# Properties predicted by machine learning for known or invented materials

compound & method & remark & estimated optical gap E_opt from Tauc extrapolation [eV] \\
\hline
a-Ta2O5–Al2O3–ZrO2 (53.1 mol% Ta2O5, 23.9 mol% Al2O3, 23 mol% ZrO2) & ML-r2SCAN with HSE06's shift & a learned potential made the glass; this method failed a lab check & 4.81 \\
amorphous Al41Mg30P17Si12 oxide & ML-r2SCAN with HSE06's shift & a learned potential made the glass; this method failed a lab check & 5.98 \\
a-Hf0.81B0.19O0.62N0.86 & ML-r2SCAN with HSE06's shift & a learned potential made the glass; this method failed a lab check & 3.22 \\
amorphous P64Si36 oxide & ML-r2SCAN with HSE06's shift & a learned potential made the glass; this method failed a lab check & 7.55 \\
a-SiO2–MgO–CaO–HfO2 (49 mol% SiO2, 23 mol% MgO, 16 mol% CaO, 12 mol% HfO2) & ML-r2SCAN with HSE06's shift & a learned potential made the glass; this method failed a lab check & 6.28 \\
amorphous Sb5Si14Te81 & ML-r2SCAN with HSE06's shift & a learned potential made the glass; this method failed a lab check & 0.73 \\
a-As66Se34 (at.%) & ML-r2SCAN with HSE06's shift & a learned potential made the glass; this method failed a lab check & 1.18 \\
amorphous W76Si24 oxynitride with 14% N & ML-r2SCAN with HSE06's shift & a learned potential made the glass; this method failed a lab check & 3.66 \\
a-HfO2–Ta2O5–La2O3 (84.4 mol% HfO2, 11.6 mol% Ta2O5, 4 mol% La2O3) & ML-r2SCAN with HSE06's shift & a learned potential made the glass; this method failed a lab check & 5.05 \\
a-SiO2–In2O3 (71.8 mol% SiO2, 28.2 mol% In2O3) & ML-r2SCAN with HSE06's shift & a learned potential made the glass; this method failed a lab check & 3.76 \\
amorphous Si46Y30Al24 oxynitride with 30% N & ML-r2SCAN with HSE06's shift & a learned potential made the glass; this method failed a lab check & 4.85 \\
amorphous Fe89La6P5 oxide & ML-r2SCAN with HSE06's shift & a learned potential made the glass; this method failed a lab check & 3.94 \\